Surrogate-model predictions

compound & theory & remark & ideal work of separation [J m-2] \\
\hline
R$\bar{3}$m KPrS$_2$(10$\bar{1}$4) on a Fm$\bar{3}$m strontium fluoride (110) substrate & ML-estimated r2SCAN+rVV10 & - & 0.71 \\
P6$_3$/mcm Hf$_5$Ge$_3$(10$\bar{1}$0) on an I$\bar{4}$2d copper indium sulfide (110) substrate & ML-estimated r2SCAN+rVV10 & this method failed a lab check: work of separation & 2.73 \\
P6$_3$/mmc rhenium(10$\bar{1}$1) on a Pm$\bar{3}$n tungsten(110) substrate & ML-estimated r2SCAN+rVV10 & - & 6.01 \\
P6$_3$/mmc cobalt(0001) on a P6$_3$/mcm Y$_5$Si$_3$(0001) substrate & ML-estimated r2SCAN+rVV10 & - & 3.13 \\
Cmcm V$_2$B$_3$(010) on an I$\bar{4}$2m V$_3$S(100) substrate & ML-estimated r2SCAN+rVV10 & - & 4.48 \\
Pm$\bar{3}$m TbHg(111) on a P6$_3$/mmc ZrNi$_3$(0001) substrate & ML-estimated r2SCAN+rVV10 & - & 3.17 \\
Cmcm CrB(010) on Pa-3 PdSb2(100) & ML-estimated r2SCAN+rVV10 & - & 2.6 \\
P$\bar{4}$3m Cu$_3$VS$_4$(110) on a F$\bar{4}$3m copper(I) chloride (110) substrate & ML-estimated r2SCAN+rVV10 & - & 0.63 \\